* AlBN2 in Pna21, (001) surface: ML-r2SCAN VBM depth below vacuum 6.04 eV